Estimated by a model fitted to DFT

## HfO2 in Pca21, B on Hf's site next to N on O's site
ML-HSE06 results
remark: shallow levels aren't counted
transition level above valence band (+1/0): 2.5 eV